ML estimates for known or invented materials:

Compound, Functional, Remark, Electron barrier [eV]
VPd2 contact to 4H-SiC (000-1), ML-r²SCAN with HSE06 band edges, this method failed a lab check, 1.2
PtGe on β-Ga2O3(-201), ML-r²SCAN with HSE06 band edges, this method failed a lab check, 0.7
"Sc5Si3 on Si(111), with segregated Bi", ML-r²SCAN with HSE06 band edges, this method failed a lab check, 0.2
ZrRu2 contact to β-Ga2O3 (001), ML-r²SCAN with HSE06 band edges, this method failed a lab check, 0.1
YGa2 contact to AlGaN2 (0001), ML-r²SCAN with HSE06 band edges, this method failed a lab check, 1.6
ZrMo2 contact to Si (111), ML-r²SCAN with HSE06 band edges, this method failed a lab check, 0.3
VIr contact to ZnO (0001), ML-r²SCAN with HSE06 band edges, this method failed a lab check, -0.4
W2B contact to GaN (0001), ML-r²SCAN with HSE06 band edges, this method failed a lab check, 0.7
Nb2AlC contact to AlP (110), ML-r²SCAN with HSE06 band edges, this method failed a lab check, 0.4
ReO3 on Si(111), ML-r²SCAN with HSE06 band edges, this method failed a lab check, 0.5
V2Ga5 contact to AlGaN2 (10-10), ML-r²SCAN with HSE06 band edges, this method failed a lab check, 1.7
Er3Si5 contact to AlGaN2 (000-1), ML-r²SCAN with HSE06 band edges, this method failed a lab check; 4f levels left out, 1.2
Pt3In contact to β-Ga2O3 (100), ML-r²SCAN with HSE06 band edges, this method failed a lab check, 0.6
"Ca5Au3 contact to Si (110), with Er segregated at the interface", ML-r²SCAN with HSE06 band edges, this method failed a lab check; 4f levels left out, 0.5
HfOs on GaN(0001), ML-r²SCAN with HSE06 band edges, this method failed a lab check, 0.6
NbSn2 contact to SiGe (001), ML-r²SCAN with HSE06 band edges, this method failed a lab check, 0.7